Machine-learning estimates, not calculations

ML-predicted DFT-HSE06 predicts that the fluorine–selenium complex (F_i–Se_As) in zinc blende gallium arsenide (space group F-43m) has a binding energy of the complex (Se_As⁺ + F_i⁻ -> (Se_As-F_i)⁰, positive means attraction) of 0.46 eV.